DyO₂ (P4/nmm, No. 129), (111) slab | ML-BEEF-vdW, on RPBE's structures | adsorption energy of H by BEEF-vdW -0.22 eV
NiFe₂Te₄ (C2/m, No. 12), (201̄) slab | ML-r2SCAN meta-GGA | adsorption energy of COOH by r2SCAN -0.08 eV
Ru13Ge2I24 (P-1), (001) surface | ML-RPBE | adsorption energy of H by RPBE 0.15 eV
Co₁₅IrRh₅₆ (P3̄1m, No. 162), (21̄1̄1) slab | ML-r2SCAN meta-GGA | adsorption energy of NH3 by r2SCAN -1.15 eV
Ta₂PbAs₃ (P4̄m2, No. 115), (001) slab | ML-RPBE | adsorption energy of O by RPBE 0.73 eV
Th₂Zr₃P₄ (P2₁/c, No. 14), (100) slab | ML-RPBE | adsorption energy of N by RPBE -1.36 eV
Ir₂MgRh₄Al (I4/mmm, No. 139), (100) slab | an ML model of the study of adsorption in HSE06+D4 (starting from r²SCAN's structures) | adsorption energy of H by HSE06+D4 -1.01 eV
Hf₂ReOs (Fm3̄m, No. 225), (111) slab | ML-BEEF-vdW, on RPBE's structures | adsorption energy of OH by BEEF-vdW -1.74 eV
Cu₁₅SiGa₄ (P4/mmm, No. 123), (001) slab | ML-r2SCAN meta-GGA | adsorption energy of CO by r2SCAN -0.72 eV
ScInO₃ (R3̄, No. 148), (101̄1) slab | an ML model of the study of adsorption in HSE06 (starting from r²SCAN+rVV10's structures) | adsorption energy of COOH by HSE06 -0.33 eV
BaZr3Ga2 (P212121), (001) surface | an ML model of the study of adsorption in HSE06 (starting from r²SCAN's structures) | adsorption energy of H by HSE06 -0.89 eV
BaLaAuTe₃ (P2₁/m, No. 11), (201̄) slab | ML-BEEF-vdW, on RPBE's structures | adsorption energy of OOH by BEEF-vdW 3.05 eV